This document contains no calculations or measurements, only machine-learned estimates of what each named method would give. Some random noise has been added.

As for one Be atom in place of a host Ga atom immediately neighbouring an empty Ga lattice site in InGaAs2 (P-4m2), the neutral-pair binding energy with estimated HSE06 comes out at about 0.1 eV.
When the nearest-neighbour pair of a vacancy on the Se sublattice and the Bi_Se substitutional defect in monolayer MoSe2 is treated with estimated HSE06, the binding energy (separated minus paired, all defects neutral) is 1.2 eV.
Estimated HSE06 defect-pair binding energy for θ-Al2O3 containing one Na atom in an interstitial position and the H-on-O substitution as nearest neighbours (remark: all defects neutral): about 2.5 eV.
Checked the estimated HSE06 pair stabilization energy (energy saved by combining two neutral defects into a neutral complex) for F at a site normally held by As in the first coordination shell of the Pd-on-Al substitution in AlAs and got 1.1 eV.
The neutral-pair binding energy for the Ag interstitial as a nearest neighbour of the V_Ga defect in GaN (P63mc), according to estimated HSE06, is 7.7 eV.
The estimated HSE06 complex binding energy (sum of the two neutral formation energies minus that of the neutral pair) for the 1NN complex of the Ga_In substitutional defect with Co at an interstitial site in InP is 0.7 eV.
The neutral-pair binding energy that estimated HSE06 assigns to Sc substituting for Cd as a nearest neighbour of interstitial Cl in zinc-blende CdTe is 2.46 eV.
The estimated HSE06 data give the neutral-pair binding energy for an interstitial Mn atom immediately neighbouring an interstitial Zn atom in ZnTe as 1.5 eV.
If estimated HSE06 is used for substitutional Ru on the Ti site as a nearest neighbour of an interstitial Co atom in rutile TiO2 (remark: all defects neutral), the resulting pair binding energy is 3.0 eV.
System: Sr occupying one Cu site with substitutional Re on the Cu site as its nearest neighbour in Cu2O; functional: estimated HSE06; neutral binding energy (referenced to the two isolated neutral defects, positive if pairing is favoured): 1.0 eV.
